Learned estimates of DFT results:

formula & symmetry & theory & result \\
\hline
Ti$_{6}$CuBi$_{2}$ & P-62m & ML-DFT (r2SCAN) & worst-axis resistivity scaling figure of merit ρ$_{0}$ × λ 69 ×10⁻¹⁶ Ω m² \\
TaHgAu & Imm2 & ML-DFT (r2SCAN) & density of states at the Fermi level 0.494 per eV per atom \\
ZnMoSe$_{4}$ & P2$_{1}$ & ML-r²SCAN+rVV10 & c$_{V}$(298 K) 0.294 J g⁻¹ K⁻¹ \\
YMg4Mn & I4/mcm & ML-DFT (r2SCAN) & mean atomic volume 23.1 Å³ per atom \\